# A fitted model's guesses

At the ML-r²SCAN and r²SCAN+rVV10 level, CH4RbN3 (Pnma) shows an electronic permittivity of 2.78. At the ML-r²SCAN with HSE06 band edges level, W5Si3/Si(001), with P segregation (remark: this method failed a lab check) shows an electron barrier of 0.49 eV. According to ML-r²SCAN+rVV10 with HSE06 band edges, cubic ScNiBi(110) with an orthorhombic BaSi2O5(100) overlayer has a valence offset (film less substrate) of -5.11 eV. According to ML-r²SCAN+rVV10, the (0001) CuSn2Sb2 surface (R-3m) has a work function of 4.57 eV. According to ML-r2SCAN, neutral Vac(Hf) in Hf2VPtN (P4/mmm) (at the Hf-rich extreme) has a defect formation energy of 3.14 eV. At the ML-r²SCAN+rVV10 level, La4ScTe5 (I4/mmm) shows a predicted band gap of 0.00 eV. According to ML-r2SCAN, amorphous SiO2–Y2O3–Al2O3 (88.9 mol% SiO2, 7.8 mol% Y2O3, 3.3 mol% Al2O3) (remark: a learned potential made the glass) has a predicted gap with tail states of 4.86 eV. According to ML-r2SCAN, LaYMg2 (Fm-3m) has a predicted band gap of 0.00 eV. According to ML-r2SCAN, the (1 2 0) Ca3Ti5PbO14 surface (Cmmm) has an ionization energy of 6.06 eV. At the ML-r²SCAN+rVV10 level, In5O2 (C2/m) shows a shear modulus of 17.4 GPa. At the ML-r²SCAN+rVV10 level, the (0 0 1) BaAu2Se2 surface (I4_1/amd) shows a surface energy of 0.55 J/m2. According to ML-r²SCAN+rVV10 with HSE06 band edges, the interface between Al(111) and Hf-ended SrHfO3(010) has an electron barrier of 1.73 eV. At the ML-r²SCAN+rVV10 with HSE06 band edges level, Ag(i) in Ag2SeSO3 (P1) (remark: further charges may be stable) shows a transition level above valence band (+1/0) of 1.95 eV. At the ML-r2SCAN level, V2SnC (P6_3/mmc) shows a mean linear thermal expansion at 300 K of 8.9 ppm/K. According to ML-r²SCAN+U, NaLi2VO4 (I-42m) has a shear modulus of 30.9 GPa. At the ML-r²SCAN+rVV10 with HSE06 band edges level, monoclinic ScTaO4(010) with a trigonal ThCu2P2(0001) overlayer shows a valence offset (film less substrate) of 3.66 eV. At the ML-r2SCAN level, Ti3Mo on amorphous HfO2 (remark: a learned potential made the glass) shows a unrelaxed work of separation of 3.81 J/m². According to ML-PBEsol, the (20-21) ThHf2B6 surface (P6/mmm) has a work function of 3.57 eV. According to ML-r2SCAN, CaAl2Zn3GeN6 (I4) has a hole mass of 1.58 m_e. According to ML-r2SCAN, crystalline Mo3NbC4 on amorphous Al2O3 with 2 O/nm² between them (remark: a learned potential made the glass; this method failed a lab check) has an effective work function of 4.17 eV. According to ML-r2SCAN, the (0 0 1) Ca2PbO3 surface (P2_1/c) has a surface energy of 0.40 J/m2. At the ML-r²SCAN+rVV10 level, cubic C(100) covered by cubic ZnSe2(100) (remark: this method failed a lab check) shows a work of separation of 1.92 J/m². According to ML-r2SCAN, the (1 1 0) Sc4PdCd3 surface (P4/mmm) has a work function of 3.81 eV. According to ML-r2SCAN, KRb2Mo3O6F9 (Imma) has a bulk modulus of 22.1 GPa.